{"formula": "RuO2 contact on diamond(111)", "xc": "ML-r2SCAN with HSE06 band edges", "remark": "this method failed a lab check", "electron barrier [eV]": 4.02}
{"formula": "La5Si3 contact on H-terminated diamond(001)", "xc": "ML-r2SCAN with HSE06 band edges", "remark": "this method failed a lab check", "electron barrier [eV]": 3.49}
{"formula": "Ta5B6 contact on AlN(0001)", "xc": "ML-r2SCAN with HSE06 band edges", "remark": "this method failed a lab check", "electron barrier [eV]": 2.76}
{"formula": "ScAg4 contact on Si(111)", "xc": "ML-r2SCAN with HSE06 band edges", "remark": "this method failed a lab check", "electron barrier [eV]": 0.28}
{"formula": "Sc5Pb3 contact on c-BN(001)", "xc": "ML-r2SCAN with HSE06 band edges", "remark": "this method failed a lab check", "electron barrier [eV]": 3.03}
{"formula": "VB contact on AlGaAs2(001)", "xc": "ML-r2SCAN with HSE06 band edges", "remark": "this method failed a lab check", "electron barrier [eV]": 0.92}
{"formula": "Lu5Si3 contact on N-terminated diamond(111)", "xc": "ML-r2SCAN with HSE06 band edges", "remark": "this method failed a lab check", "electron barrier [eV]": 1.27}
{"formula": "Hf5Si3 on Si(001), with segregated Se", "xc": "ML-r2SCAN with HSE06 band edges", "remark": "this method failed a lab check", "electron barrier [eV]": 0.27}